ML estimates.

When Cl$_\text{S}$ in ZnS (F$\bar{4}$3m, No. 216) (at the chemical potential limit most favorable to the defect) is calculated with ML-r2SCAN with HSE06 band edges (remark: further charges may be stable), the formation energy for E$_F$ in the middle of the band gap is 0.19 eV. When V$_\text{Ag}$ in Ag$_2$BeSnS$_4$ (I$\bar{4}$, No. 82) (at the chemical potential limit most favorable to the defect) is calculated with ML-r2SCAN with HSE06 band edges (remark: further charges may be stable), the formation energy for E$_F$ in the middle of the band gap is 0.34 eV. When interstitial H in MgMoO4 (P2/c) (in the growth that favours it most) is calculated with ML-r2SCAN with HSE06 band edges (remark: further charges may be stable), the formation energy for E$_F$ in the middle of the band gap is -0.55 eV. We ran ML-r2SCAN with HSE06 band edges on F$_\text{Se}$ in SrAl$_2$Te$_2$Se$_2$ (Cccm, No. 66) (at the chemical potential limit most favorable to the defect) (remark: further charges may be stable) and found that its formation energy for E$_F$ in the middle of the band gap is 1.48 eV. When Cl$_\text{S}$ in Ba$_4$Se$_3$S (I4/mmm, No. 139) (at the chemical potential limit most favorable to the defect) is calculated with ML-r2SCAN+rVV10 with HSE06 band edges (remark: further charges may be stable), the formation energy for E$_F$ in the middle of the band gap is -1.27 eV. We ran ML-r2SCAN with HSE06 band edges on Ni on Co's site in Ta2CoRhSn2 (P-4) (in the growth that favours it most) (remark: further charges may be stable) and found that its formation energy for E$_F$ in the middle of the band gap is 0.46 eV. When P on S's site in CoFe2Se2S (Pmmn) is calculated with an ML model of the study of a defect (r2SCAN+rVV10, against HSE06's band edges) (remark: further charges may be stable), the ΔE$_f$ of the defect at midgap under optimal growth conditions for its formation is 1.07 eV. When Zr on Mo's site in BaMoO3(SeO3) (P21/c) (in the growth that favours it most) is calculated with ML-r2SCAN with HSE06 band edges (remark: further charges may be stable), the formation energy for E$_F$ in the middle of the band gap is 3.07 eV.